# Values estimated by a neural network for materials that may not exist

orthorhombic Pr3Au6As5 (space group Pmmn), neutral arsenic monovacancy, under arsenic-rich conditions; ML-DFT-r2SCAN; ΔEf: 1.13 eV
tetragonal TiPd2Al5 (space group I4/mmm), neutral titanium monovacancy, under titanium-rich conditions; ML-DFT-r2SCAN; ΔEf: 1.84 eV
monoclinic LaScO4 (space group C2/c), neutral scandium monovacancy, under scandium-rich conditions; ML-DFT-r2SCAN; ΔEf: 12.87 eV
monoclinic AgCrHfS4 (space group Cm), neutral sulfur monovacancy, under sulfur-rich conditions; ML-DFT-r2SCAN; ΔEf: 2.51 eV
orthorhombic Zn6CuPd18Ru2 (space group Fmmm), neutral zinc monovacancy, under zinc-rich conditions; ML-DFT-r2SCAN; ΔEf: 2.24 eV
CaFe2O4-type strontium yttrate, neutral oxygen monovacancy, under oxygen-rich conditions; ML-DFT-r2SCAN; ΔEf: 7.13 eV
monoclinic Ge2ON2 (space group C2/m), neutral oxygen monovacancy, under oxygen-rich conditions; ML-DFT-r2SCAN; ΔEf: 3.82 eV
orthorhombic Sr2Ag2Ge3 (space group Cmcm), neutral germanium monovacancy, under germanium-rich conditions; ML-r2SCAN+rVV10; ΔEf: 1.42 eV
orthorhombic NiSi3P4 (space group Pmn21), neutral silicon monovacancy, under silicon-rich conditions; ML-r2SCAN+rVV10; ΔEf: 2.15 eV
MnCoSe3 (space group C2/c), neutral Se vacancy, Se-rich; ML-r2SCAN+U; ΔEf: 1.41 eV
monoclinic BaY2Si2S8 (space group Cc), neutral barium monovacancy, under barium-rich conditions; ML-DFT-r2SCAN; ΔEf: 7.91 eV
monoclinic GaAlSe3 (space group C2/m), neutral selenium monovacancy, under selenium-rich conditions; ML-DFT-r2SCAN; ΔEf: 2.01 eV